{"compound": "Ca2ZrSiGe2O10", "space_group": "P-1", "system": "at 300 K", "method": "ML-DFT-r2SCAN", "phonon frequency below which 50% of the heat is carried [cm-1]": 75}